Approximate values from a learned model for possibly hypothetical materials (not simulated directly):

Calculations on Sc2AgBiSe5 [Cc] with ML-r²SCAN shifted to the HSE06 gap+SOC yield a birefringence value (Δn) at λ = 589 nm of 0.4. With ML-r²SCAN+rVV10 shifted to the HSE06 gap, we obtain for C14H15N3 [Cc] a birefringence value (Δn) at λ = 589 nm of 0.3.